Estimated by a model fitted to DFT

the Ti5Se4 (110) (I4/m)/TiS3 (001) (P2_1/m) interface was studied in ML-predicted r²SCAN+rVV10 (remark: this method failed a lab check: work of separation), where its work of separation (WoS) equals 1.05 J m-2.

Pm-3n Nb3Sn(100) on Pnma BaI2(100) was studied in ML-predicted r²SCAN+rVV10 (remark: this method failed a lab check: work of separation), where its work of separation (WoS) equals 0.93 J m-2.

the CoPt (101) (P4/mmm)/Nb3Sn (100) (Pm-3n) interface was studied in ML-predicted r²SCAN+rVV10, where its work of separation (WoS) equals 3.63 J m-2.

the MoO2 (100) (P2_1/c)/Ta5Ge3 (101) (I4/mcm) interface was studied in ML-predicted r²SCAN+rVV10, where its work of separation (WoS) equals 2.69 J m-2.

the TaNi2 (001) (I4/mmm)/TiAl3 (001) (I4/mmm) interface was studied in ML-predicted r²SCAN+rVV10, where its work of separation (WoS) equals 4.16 J m-2.

Within ML-predicted r²SCAN+rVV10, a film of Sc (0001) on BN (110) (zinc blende type) (remark: this method failed its lab check) is found to have an interfacial cleavage energy of 2.6 J m-2.

Within ML-predicted r²SCAN+rVV10, the TaSi2 (0001) (P6_422)/Au (100) (Fm-3m) interface is found to have a work of separation (WoS) of 3.03 J m-2.

Within ML-predicted r²SCAN+rVV10, the Si2N2O (100) (Cmc2_1)/LaYO3 (001) (Pnma) interface is found to have a work of separation (WoS) of 3.25 J m-2.